# Machine-learning estimates for real and hypothetical materials (not calculations)

benitoite-type BaTiSi$_{3}$O$_{9}$(11$\bar{2}$0) grown on monoclinic AlNbO$_{4}$(20$\bar{1}$) / ML-r2SCAN+rVV10 (remark: this method failed a lab check) / work of separation 1.0 J/m²
rhombohedral CuAlO$_{2}$(01$\bar{1}$2) grown on hexagonal Si$_{3}$N$_{4}$(0001) / ML-r2SCAN+rVV10 (remark: this method failed a lab check) / work of separation 2.1 J/m²
rhombohedral KLaO$_{2}$(0001) grown on tetragonal SnO$_{2}$(100) / ML-r2SCAN+rVV10 (remark: this method failed a lab check) / work of separation 0.5 J/m²
body-centered tetragonal In(001) grown on fcc Cu(111), lattice match 3 / ML-r2SCAN+rVV10 (remark: this method failed a lab check) / work of separation 2.1 J/m²
hexagonal Co(10$\bar{1}$1) grown on orthorhombic TiSi(001) / ML-r2SCAN+rVV10 (remark: this method failed a lab check) / work of separation 3.9 J/m²
α-Th(110) grown on hexagonal NdGa$_{2}$(10$\bar{1}$1) / ML-r2SCAN+rVV10 (remark: this method failed a lab check) / work of separation 2.2 J/m²
tetragonal Ba$_{2}$OTe(001) grown on monoclinic Ta$_{2}$O$_{5}$(111) / ML-r2SCAN+rVV10 (remark: this method failed a lab check) / work of separation 0.7 J/m²
R-3 SbI3(0001) on R-3m NiCl2(0001) / ML-r2SCAN+rVV10 (remark: this method failed a lab check) / work of separation 0.2 J/m²